Machine-learning estimates for known or invented materials

When orthorhombic Zr2CuGeSi3 in Cmcm is calculated with ML-DFT (r2SCAN), the predicted band gap is 0.00 eV.